{"compound": "Mn6 O12 Sb1", "space_group": "R-3, #148", "method": "ML-r2SCAN+U", "remark": "without LO-TO splitting", "highest-frequency Γ mode without LO–TO splitting [1/cm]": 735}
{"compound": "TiNI", "space_group": "Pmmn", "method": "ML-r2SCAN+rVV10", "remark": "without LO-TO splitting", "highest-frequency Γ mode without LO–TO splitting [1/cm]": 623}
{"compound": "Ba2 Si4 Zn3", "space_group": "C2/m, #12", "method": "ML-r2SCAN", "remark": "without LO-TO splitting", "highest-frequency Γ mode without LO–TO splitting [1/cm]": 395}
{"compound": "X1-Er2SiO5", "method": "ML-r2SCAN", "remark": "without LO-TO splitting", "highest-frequency Γ mode without LO–TO splitting [1/cm]": 1032}
{"compound": "K(ZrH4ON2)F·H2O", "space_group": "C2, #5", "method": "ML-r2SCAN+rVV10", "remark": "without LO-TO splitting", "highest-frequency Γ mode without LO–TO splitting [1/cm]": 3633}
{"compound": "Ba1 Mn1 N3 Ta1", "space_group": "Pna21, #33", "method": "ML-r2SCAN", "remark": "without LO-TO splitting", "highest-frequency Γ mode without LO–TO splitting [1/cm]": 864}
{"compound": "FrCs3Pt2I3Br9", "space_group": "P-1", "method": "ML-r2SCAN+rVV10", "remark": "without LO-TO splitting", "highest-frequency Γ mode without LO–TO splitting [1/cm]": 227}
{"compound": "ordered Cs2Te0.25Se0.75", "space_group": "Pm-3m, #221", "method": "ML-r2SCAN+rVV10", "remark": "without LO-TO splitting", "highest-frequency Γ mode without LO–TO splitting [1/cm]": 117}
{"compound": "Ge1 Sr1 Zn1", "space_group": "P63/mmc, #194", "method": "ML-r2SCAN", "remark": "without LO-TO splitting", "highest-frequency Γ mode without LO–TO splitting [1/cm]": 208}
{"compound": "Ag3 F3 O3 S1", "space_group": "R3, #146", "method": "ML-r2SCAN", "remark": "without LO-TO splitting", "highest-frequency Γ mode without LO–TO splitting [1/cm]": 1014}
{"compound": "Ge1 Na2 O4 Zn1", "space_group": "Pc, #7", "method": "ML-r2SCAN+rVV10", "remark": "without LO-TO splitting", "highest-frequency Γ mode without LO–TO splitting [1/cm]": 761}
{"compound": "ordered Zr2Al0.25In0.75AgBi2", "space_group": "Cm, #8", "method": "ML-r2SCAN", "remark": "without LO-TO splitting", "highest-frequency Γ mode without LO–TO splitting [1/cm]": 240}
{"compound": "Ba3 Mo2 O9", "space_group": "P63/mmc, #194", "method": "ML-r2SCAN+U", "remark": "without LO-TO splitting", "highest-frequency Γ mode without LO–TO splitting [1/cm]": 867}
{"compound": "NiGa3V4O16", "space_group": "P-1", "method": "ML-r2SCAN+U", "remark": "without LO-TO splitting", "highest-frequency Γ mode without LO–TO splitting [1/cm]": 982}
{"compound": "Bi1 Cr2 Ge2 O10 Tl1", "space_group": "P212121, #19", "method": "ML-r2SCANh", "remark": "without LO-TO splitting", "highest-frequency Γ mode without LO–TO splitting [1/cm]": 863}
{"compound": "Dy2 O6 Pd1 Zn1", "space_group": "P21/c, #14", "method": "ML-r2SCAN", "remark": "without LO-TO splitting", "highest-frequency Γ mode without LO–TO splitting [1/cm]": 624}
{"compound": "Fe7 O12 Zn2", "space_group": "C2/m, #12", "method": "ML-r2SCAN+U", "remark": "without LO-TO splitting", "highest-frequency Γ mode without LO–TO splitting [1/cm]": 660}
{"compound": "GdMnO4", "space_group": "P-1", "method": "ML-r2SCAN", "remark": "without LO-TO splitting", "highest-frequency Γ mode without LO–TO splitting [1/cm]": 853}
{"compound": "Ag2 Mn1 O4 Zn1", "space_group": "P2/m, #10", "method": "ML-r2SCAN+U", "remark": "without LO-TO splitting", "highest-frequency Γ mode without LO–TO splitting [1/cm]": 650}
{"compound": "α-Li3CrF6", "method": "ML-r2SCAN+U", "remark": "without LO-TO splitting", "highest-frequency Γ mode without LO–TO splitting [1/cm]": 638}
{"compound": "Cl4 Mg3 O5 Si2", "space_group": "P-1, #2", "method": "ML-r2SCAN+U", "remark": "without LO-TO splitting", "highest-frequency Γ mode without LO–TO splitting [1/cm]": 1053}
{"compound": "orthorhombic Mo2C", "method": "ML-r2SCAN", "remark": "without LO-TO splitting", "highest-frequency Γ mode without LO–TO splitting [1/cm]": 690}
{"compound": "K1 Nb1 O6 W1", "space_group": "Cc, #9", "method": "ML-r2SCAN", "remark": "without LO-TO splitting", "highest-frequency Γ mode without LO–TO splitting [1/cm]": 979}
{"compound": "Bi1 O5 Sn1 Ta1", "space_group": "Pbca, #61", "method": "ML-r2SCANh", "remark": "without LO-TO splitting", "highest-frequency Γ mode without LO–TO splitting [1/cm]": 874}
{"compound": "Ag3 Ga1 O6", "space_group": "Cmmm, #65", "method": "ML-r2SCAN", "remark": "without LO-TO splitting", "highest-frequency Γ mode without LO–TO splitting [1/cm]": 655}
{"compound": "Al1 As1 Se1", "space_group": "Pca21, #29", "method": "ML-r2SCAN", "remark": "without LO-TO splitting", "highest-frequency Γ mode without LO–TO splitting [1/cm]": 385}
{"compound": "Hf1 Ni1 S3 Sn1", "space_group": "Cc, #9", "method": "ML-r2SCAN+rVV10", "remark": "without LO-TO splitting", "highest-frequency Γ mode without LO–TO splitting [1/cm]": 371}
{"compound": "Ni1 P1 S4", "space_group": "Pbcm, #57", "method": "ML-r2SCAN", "remark": "without LO-TO splitting", "highest-frequency Γ mode without LO–TO splitting [1/cm]": 617}
{"compound": "Al4 Be1 C4 Zn1", "space_group": "I-42d, #122", "method": "ML-r2SCAN", "remark": "without LO-TO splitting", "highest-frequency Γ mode without LO–TO splitting [1/cm]": 848}
{"compound": "Ba1 Mg2 O3", "space_group": "Immm, #71", "method": "ML-r2SCAN", "remark": "without LO-TO splitting", "highest-frequency Γ mode without LO–TO splitting [1/cm]": 566}
{"compound": "Ag1 Ga1 S2", "space_group": "Pna21, #33", "method": "ML-r2SCAN", "remark": "without LO-TO splitting", "highest-frequency Γ mode without LO–TO splitting [1/cm]": 371}
{"compound": "Ba1 Ca2 Li3 Sb3", "space_group": "Amm2, #38", "method": "ML-r2SCAN+rVV10", "remark": "without LO-TO splitting", "highest-frequency Γ mode without LO–TO splitting [1/cm]": 360}